Rough figures, taken from calculations and perturbed at random

When Ca on the Hf sublattice directly beside Ca on the Hf sublattice in monoclinic HfO2 (space group P21/c) is calculated with approximate HSE06 (remark: the host may rearrange around Ca_Hf–Ca_Hf(-2)), the E(-2/-4) − E_VBM is 1.97 eV.
We ran approximate HSE06 on diffusing Fe interstitials in charge state +3 in wurtzite ZnO (unpaired electrons: 5) (remark: In r2SCAN a form with the displaced host atom further from the guest, or the host further rearranged, lies up to 0.3 eV below the lowest compact form) and found that its migration energy (within the (0 0 1) plane) is 0.65 eV.
When the Al_Ga-Li_i pair in wurtzite GaN (space group P63mc) is calculated with approximate HSE06, the equilibrium binding energy at mid-gap is 0.06 eV.
When a Mo atom occupying a Ga site in β-Ga2O3 is calculated with approximate HSE06, the +3/+2 level, VBM-referenced is 0.98 eV.
When the first-neighbour pair formed by substitutional Ga on the Sb site and Si occupying one Sb site in zinc-blende GaSb (space group F-43m) is calculated with approximate HSE06, the transition level above valence band (-2/-3) is 0.79 eV.
When Co-site Pt with an adjacent Co vacancy in Co (space group P63/mmc) (hcp) is calculated with approximate r2SCAN, the migration barrier (in all three dimensions) is 1.15 eV.
We ran approximate HSE06 on a complex of F occupying one O site and substitutional N on the O site at nearest-neighbour separation in anatase TiO2 (space group I41/amd) (remark: F_O–N_O(+8) may not be converged; the host may rearrange around N_O(+7); N_O(+7) may not be converged) and found that its energy gain upon F_O(+1) + N_O(+7) → F_O–N_O(+8) is -1.14 eV.
When interstitial N atoms [+1] in Cu2O (space group Pn-3m) (cuprite, unpaired electrons: 2) is calculated with approximate r2SCAN, the diffusion barrier (in all three dimensions) is 1.51 eV.
We ran approximate HSE06 on the first-neighbour pair formed by F occupying one O site and a single Zr atom replacing La in hexagonal La2O3 (remark: a level of F_O(0) may be missing; a level of Zr_La(0) may be missing) and found that its binding energy (positive if they attract) (between neutral defects) is 0.81 eV.
When Ti substituting for In with one N atom in place of a host O atom as its nearest neighbour in bixbyite In2O3 (space group Ia-3) is calculated with approximate HSE06, the association energy for N_O(+1) + Ti_In(+1) → N_O–Ti_In(+2) is 0.71 eV.
When mobile interstitial K with charge +1 in rutile SnO2 is calculated with approximate HSE06, the migration barrier (along [0 0 1]) is 0.29 eV.
We ran approximate HSE06 on a vacant Si site next to a H_i interstitial in α-quartz SiO2 (space group P3221) (remark: v_Si–H_i(-1) may not be converged) and found that its (-1/-2) level measured from the valence band maximum is 4.3 eV.
We ran approximate HSE06 on the V_Se-H_i complex in zinc-blende ZnSe (space group F-43m) (remark: at or just beyond a band edge in HSE06) and found that its +3/+1 thermodynamic level (from VBM) is 0.34 eV.
We ran approximate HSE06 on the nearest-neighbour pair of a single H interstitial and an empty Al lattice site in zinc-blende AlAs (remark: v_Al–H_i can rearrange into a lower defect; v_Al can rearrange into a lower defect) and found that its fixed-charge binding energy (q = -1) is 2.08 eV.
We ran approximate HSE06 hybrid DFT on vanadium (V, which isn't a vacancy) on Si's site next to interstitial F in 4H-SiC (space group P63mc) and found that its transition level above valence band (0/-1) is 0.99 eV.
When the Cd_Ga substitutional defect with Zn on the Ga sublattice as its nearest neighbour in zinc-blende GaP is calculated with approximate HSE06, the binding energy associated with Cd_Ga(-1) + Zn_Ga(-1) + h⁺ → Cd_Ga–Zn_Ga(-1) is 0.67 eV.
When a Hf atom occupying an In site beside Hf at an In site in crystalline InGaZnO4, with Ga and Zn ordered in rows is calculated with approximate HSE06, the pair binding energy for a Fermi level at the conduction band's bottom is -0.17 eV.
We ran approximate r2SCAN on vacancy-mediated Cl_O (V_O partner) in charge state +3 in tetragonal SrTiO3 (remark: The guest and the vacancy have formal charges of one sign, so they may repel, and be kept together only by the definition) and found that its diffusion barrier (in all three dimensions) is 0.32 eV.
When an interstitial H atom next to Te substituting for Si in diamond cubic Si (space group Fd-3m) is calculated with approximate HSE06, the Fermi-level-dependent binding energy at the valence band's top is 0.5 eV.
We ran approximate HSE06 on a nearest-neighbor pair of Ti substituting for Hf and a N atom occupying an O site in HfZrO4 (space group Pc) (an ordered alloy) and found that its binding energy (positive if they attract) (between neutral defects) is 0.27 eV.
We ran approximate HSE06 on the C_O-Ga_Al complex in sapphire (Al2O3) (remark: C_O–Ga_Al(+4) may not be converged; C_O(+4) may not be converged) and found that its stabilization energy of the pair in C_O(+4) + Ga_Al(0) → C_O–Ga_Al(+4) is 0.41 eV.
When a complex of N in place of one B atom and an O atom occupying a N site in hexagonal BN is calculated with approximate HSE06, the charge-conserving binding energy for N_B(0) + O_N(+1) → N_B–O_N(+1) is 1.17 eV.
We ran approximate r2SCAN on P migration by the interstitial mechanism in WSe2 (space group P63/mmc) (bulk 2H, charge 0, unpaired electrons: 1) and found that its long-range migration barrier (within the (0 0 1) plane) is 1.96 eV.
We ran approximate HSE06 on Si replacing an As atom beside N at an As site in zinc-blende GaAs and found that its charge-neutral pair binding energy is 0.32 eV.